Properties predicted by machine learning for known or invented materials (not calculations):

orthorhombic Ag24 Cd1 Sn7 in Imm2, (103) facet by ML-r2SCAN → meta-GGA (r2SCAN) adsorption energy for *S -0.8 eV
trigonal Ge2 In1 S1 in P-3m1, (01-13) facet by an ML model of the study of adsorption in HSE06+D4 (starting from r²SCAN+rVV10's structures) → energy change on oxygen adsorption using the HSE06 hybrid functional with Grimme's D4 dispersion 0.7 eV
ZrRh3Ga2 in P-3m1, (0001) surface by ML-RPBE → DFT-RPBE adsorption energy E_ads of N 0.6 eV
monoclinic ordered BeTe0.75S0.25 in P2_1, (010) facet by ML-r2SCAN → ΔE_ads(OH) at the r²SCAN level 0.2 eV